Machine-learning estimates, not calculations

| Compound | Space group | Case | Theory | Result |
|---|---|---|---|---|
| monoclinic HfO2 | - | Li incorporated on the Hf sublattice neighboring As incorporated on the Hf sublattice | ML-HSE06 | binding energy of the complex (energy released on pairing) for neutral pair from neutral constituents 3.3 eV |
| α-Al2O3 | No. 167 | Sb incorporated on the Al sublattice neighboring S incorporated on the O sublattice | estimated HSE06 | binding energy of the complex (energy released on pairing) for (S_O–Sb_Al)⁰ formed from S_O⁰ + Sb_Al⁰ 0.67 eV |